Task: estimate the ML-r²SCAN result for PtNi₂Si₆ in C2/c, #15.
Answer: states at Fermi level 0.21 per eV per atom

Q: What does ML-r²SCAN give for Ga₄Ca₃O₉ in Cmm2, #35?
A: The r2SCAN gap without the coupling is 3.5 eV.

Task: estimate the ML-r²SCAN result for InIr₃Li₄ in I4/mmm, #139.
Answer: wavelength (dip in reflectance) 510 nm

Task: estimate the ML-r²SCAN result for RuCo₂Zn₆Ta₆ in Pm-3n, #223.
Answer: absorption of a small sphere in water (400 to 700 nm) 11 μm²/μm³